Surrogate-model predictions for materials that may not exist (not first-principles results).

* RbSr$_2$SbO$_5$ in Immm: ML-HSE06 predicted VBM–CBM gap 4.23 eV
* Lu$_3$Mg$_5$Zn$_4$Te$_3$As$_7$ in P3m1: ML-HSE06 predicted VBM–CBM gap 0.73 eV
* Yb$_7$NdP$_8$ in Pmm2: ML-HSE06 (remark: 4f levels left out) predicted VBM–CBM gap 0.00 eV
* MgSc$_5$Pt$_2$O$_{11}$ in R$\bar{3}$m: ML-HSE06 predicted VBM–CBM gap 0.09 eV
* K$_3$Ni$_2$O$_4$ in Cmcm: ML-HSE06 predicted VBM–CBM gap 2.40 eV
* K$_3$Ca$_2$I$_2$Cl$_5$ in I4/mmm: ML-DD-r2SCANH with spin-orbit coupling predicted VBM–CBM gap 7.02 eV
* Mg2Ru5SbB2 in P4/mbm: ML-HSE06 predicted VBM–CBM gap 0.00 eV
* CoGeTeO$_6$ in P2$_1$/m: ML-HSE06 predicted VBM–CBM gap 2.64 eV
* Sr4CaTi5O15 in P4/mmm: ML-G0W0 with spin-orbit coupling predicted VBM–CBM gap 3.54 eV
* Mg$_3$Sc$_2$O$_5$F$_2$ in I4/mmm: ML-HSE06+D3 predicted VBM–CBM gap 5.36 eV
* Li$_5$NbO$_5$ in C2/m: ML-DD-r2SCANH with spin-orbit coupling predicted VBM–CBM gap 5.96 eV
* LaAlGe$_2$O$_7$ in P2$_1$/c: ML-HSE06 predicted VBM–CBM gap 5.41 eV